Surrogate-model predictions

An extra, interstitial Co atom next to interstitial H in monoclinic HfO2 in P21/c was studied in estimated HSE06, where its binding energy of the +4 complex equals -0.49 eV.